Estimates, from a fitted model

# ML-estimated total thermal conductivity [W/(m K)]
In2Cs3Br9 | 0.444
Na6Ge8O19 | 4.73
TlNa9Te5 | 1.00
Ba4GdB3S10 | 0.83
ZrNd2Te5Se2 | 12.6
NiBaGe4O10 | 2.29
InEu7P2Se4Br3 | 1.12
PtBr4 | 1.39
PbYBaS3F (P4/nmm, No. 129) | 1.04
ZrK0.3Na0.7Sb | 5.1
GaLa3O6 | 2.80
Cu3NbO3.95Se0.05 | 1.55
PbSm2Na2S5 | 1.06
TlScSe2O8 (P-3m1, No. 164) | 1.91
NaZnBrCl2 | 0.83
Sc0.1Zr0.9N0.56 (Fm-3m, No. 225) | 15.8
MoRe0.01Se1.99 | 28.8
Sr9Si3N2 | 0.92
Na0.5352Au0.3568Ga5.503Se7.605 (P-42m, No. 111) | 1.82
Be4SeO7 | 9.0
Pb0.95Ba0.05F2 | 1.01
La3S4I (P-1) | 1.31
AsCl5 | 1.33
Tl6HgS4 (P63mc) | 0.459
AlOsAs | 10.4
KNaCl2 | 3.85
TlHf2 | 12.5
Ge4S3Br2 | 1.21
Zn2TlSe2 | 1.21
ZnCl | 2.77
ZnSnSb1.22As0.78 | 2.25
Ca2PBr | 2.72